{"formula": "Nb₃Sb on Si(110), with F segregation", "xc": "ML-r2SCAN meta-GGA", "specific interfacial energy [J m⁻²]": -0.49}
{"formula": "V5Si3 on 4H-SiC(000-1)", "xc": "ML-r2SCAN meta-GGA", "specific interfacial energy [J m⁻²]": 2.66}
{"formula": "CaGe on F-terminated diamond(001)", "xc": "ML-r2SCAN meta-GGA", "specific interfacial energy [J m⁻²]": -3.53}
{"formula": "Ti on 3C-SiC(001)", "xc": "ML-r2SCAN meta-GGA", "specific interfacial energy [J m⁻²]": 0.26}
{"formula": "YGa₆ on c-BN(110)", "xc": "ML-r2SCAN meta-GGA", "specific interfacial energy [J m⁻²]": 3.03}
{"formula": "PdGe on c-BN(001)", "xc": "ML-r2SCAN meta-GGA", "specific interfacial energy [J m⁻²]": 4.84}
{"formula": "ScGa on InAlP2(110)", "xc": "ML-r2SCAN meta-GGA", "specific interfacial energy [J m⁻²]": -0.63}
{"formula": "LaZn₄ on 3C-SiC(001)", "xc": "ML-r2SCAN meta-GGA", "specific interfacial energy [J m⁻²]": 1.81}